Values estimated by a neural network for known or invented materials (not first-principles results)

Ru₁₈Pd₂Fe₃Al₁₉ (#164) by ML-r2SCAN meta-GGA -> formation energy from the elements -0.6 eV per atom
Fm-3m PbTe(100) on C2/c Bi2Se3O10(100) by ML-r2SCAN+rVV10 with HSE06 band edges -> hole barrier from PbTe into Bi₂Se₃O₁₀ 3.8 eV
a-Se₀.₄₅S₀.₃₈As₀.₁₇ by ML-r2SCAN+D3 (remark: a learned potential made the glass) -> predicted E_g excluding tail states 1.9 eV
Ba4SeS3 (P2/m) by ML-HSE06 hybrid DFT -> predicted bandgap energy 2.9 eV
amorphous As52Sc31Se17 by ML-r2SCAN+rVV10 (remark: a learned potential made the glass) -> tensile modulus 55 GPa
CoFeB₄(100) (#26) by ML-r2SCAN meta-GGA -> specific surface energy 2.5 J m-2
Au(111) on TaSi2(10−11) (C40 structure) by ML-r2SCAN+rVV10 (remark: this method failed a lab check) -> work of separation (WoS) 2.7 J m-2
In₂SbP (#115), Pᵢ by ML-HSE06 hybrid DFT (remark: further charges may be stable) -> charge-state transition level (1+/0) referenced to the VBM 0.3 eV
Mg₂GeO₄ (magnesium orthogermanate) (#227), I_O, optimal growth conditions for forming the defect by ML-r2SCAN with HSE06 band edges (remark: further charges may be stable) -> E_form (E_F at midgap) 3.9 eV
Pt₁₇Ti₆Ge₇ (#225) by ML-r2SCAN meta-GGA -> predicted bandgap energy 0.0 eV
Mo₂Rh₃ (#123) by ML-r2SCAN+rVV10 -> formation energy from the elements -0.2 eV per atom
Cu3GaAl8O15 (P1) by ML-r2SCAN meta-GGA (remark: without LO-TO splitting) -> highest-frequency Γ mode without LO–TO splitting 841 cm⁻¹